According to ML-r²SCAN+rVV10, the TiO₂(110) [P4₂/mnm]/Si₃Ge(112) [P4̄m2] [diamond structure (110)] interface (remark: this method failed a lab check) has an interface separation energy of 1.30 J m-2. According to ML-r2SCAN, an isolated Sn impurity in hexagonal Hf in P6₃/mmc, no. 194 has a heat of solution ΔH_sol from the pure element of -0.83 eV. According to ML-r²SCAN+rVV10 with HSE06 band edges, Si(110) [Fd3̄m] deposited on InGaO₃(101̄2) [P6₃/mmc] has a valence-band edge of Si above that of InGaO₃ of 3.15 eV. According to ML-r²SCAN+rVV10, melt-quenched amorphous In-Si-O (cation ratio In:Si = 75:25) (remark: a learned potential made the glass) has a density (d) of 5.79 g/cm^3. At the ML model of the study of adsorption in HSE06 (starting from r²SCAN's structures) level, a (113)-oriented surface of tetragonal TlGa₄As₅ in P4/nmm, no. 129 shows a HSE06 adsorption energy of S of -0.08 eV. According to ML-r²SCAN with HSE06 band edges, a Zr_V center in triclinic Ag₂VO₂(AsO₄) in P1̄, no. 2 (remark: further charges may be stable) has a (0/-1) defect level above the top of the valence band of 1.13 eV. At the ML-r²SCAN+rVV10 with HSE06 band edges level, PbSe(110) [Fm3̄m] deposited on InSe(0001) [P6₃/mmc] shows a valence-band edge of PbSe above that of InSe of 1.03 eV. According to ML-r2SCAN, tetragonal NbAsO₄ in I4/m, no. 87 has a G-modulus of 27.0 GPa.